| Formula | Space group | Functional | Remark | Result |
|---|---|---|---|---|
| V3Sn on Si(111), with segregated In | - | ML-r2SCAN with HSE06 band edges | this method failed a lab check | Schottky barrier Φn 0.4 eV |
| Ca3MnNi8 | R3m, No. 160 | ML-HSE06 hybrid DFT | - | estimated energy band gap 0.0 eV |